Estimates, from a fitted model

# ML-estimated refractive index; ML-estimated E_g [eV]; ML-estimated volume per atom [Å³]; ML-estimated θ_D [kelvin]; ML-estimated shear modulus [GPa]
CsMg₂Co₃F₁₂ 1.44, 4.4, 13.37, 400, 34
Zn₃O₀.₁₆N₁.₈₄ 2.69, 1.5, 11.73, 425, 62
Sr3NiPdO6 2.11, 2.0, 13.39, 389, 60
Cs₂Ca₂Cr₃O₁₂ 1.81, 2.5, 17.58, 268, 16
Cr₂Fe₃O₆ 2.33, 2.3, 10.54, 483, 58
YbNdO₃ 2.02, 4.0, 14.14, 391, 71
Pr₃CrGe₂Se₈F₄ 2.54, 1.5, 22.2, 238, 24
Ca₂SnPtO₆ 2.20, 2.4, 11.86, 462, 78